# Surrogate-model predictions for possibly hypothetical materials (not first-principles results)

[ML-r2SCAN meta-GGA] monoclinic Ga2Zn2Au7 (No. 12): reflectivity (633 nm) = 76 %
[ML-r2SCAN meta-GGA] tetragonal InMg2V (No. 123): reflectivity (633 nm) = 55 %
[ML-r2SCAN meta-GGA] RhAl7 (R-3m): reflectivity (633 nm) = 75 %
[ML-r2SCAN meta-GGA] TmRuGe (P-62m): reflectivity (633 nm) = 51 %
[ML-r2SCAN meta-GGA] tetragonal BiUTe (No. 139): reflectivity (633 nm) = 38 %
[ML-r2SCAN meta-GGA] Y3Ag2Al4 (C2/m): reflectivity (633 nm) = 55 %
[ML-r2SCAN meta-GGA] La3Ni2As2N3 (I4/mmm): reflectivity (633 nm) = 29 %
[ML-r2SCAN meta-GGA] tetragonal SbTc2O4 (No. 88): reflectivity (633 nm) = 35 %
[ML-r2SCAN meta-GGA] tetragonal Rh4Y5Nd (No. 123): reflectivity (633 nm) = 55 %
[ML-r2SCAN meta-GGA] monoclinic Ga2Zn2F7 (No. 12): reflectivity (633 nm) = 10 %
[ML-r2SCAN meta-GGA] orthorhombic Sn6Ag6Sr (No. 71): reflectivity (633 nm) = 70 %
[ML-r2SCAN meta-GGA] orthorhombic Au3SrBa (No. 63): reflectivity (633 nm) = 47 %
[ML-r2SCAN meta-GGA] rhombohedral GaAl2Sc3 (No. 160): reflectivity (633 nm) = 59 %
[ML-r2SCAN meta-GGA] Sc2PdAl4Si3 (P-4m2): reflectivity (633 nm) = 60 %
[ML-r2SCAN meta-GGA] Cr2Ge (Pmmn): reflectivity (633 nm) = 49 %
[ML-r2SCAN meta-GGA] tetragonal Ag4CuY5 (No. 123): reflectivity (633 nm) = 52 %
[ML-r2SCAN meta-GGA] monoclinic PtAgY5 (No. 15): reflectivity (633 nm) = 55 %
[ML-r2SCAN meta-GGA] Rh5Mn4Au (P4/mmm): reflectivity (633 nm) = 59 %
[ML-r2SCAN meta-GGA] hexagonal Ag2MgSr (No. 194): reflectivity (633 nm) = 76 %
[ML-r2SCAN meta-GGA] tetragonal Au6Ag2Ga3Zn6Zr4 (No. 139): reflectivity (633 nm) = 55 %
[ML-r2SCAN meta-GGA] ZrIrSi3 (I4mm): reflectivity (633 nm) = 56 %
[ML-r²SCAN+rVV10] monoclinic GaGeTe3 (No. 11): reflectivity (633 nm) = 41 %
[ML-r2SCAN meta-GGA] Ti5Cu (P4/mmm): reflectivity (633 nm) = 57 %
[ML-r2SCAN meta-GGA] BiV2Se4 (P3m1): reflectivity (633 nm) = 42 %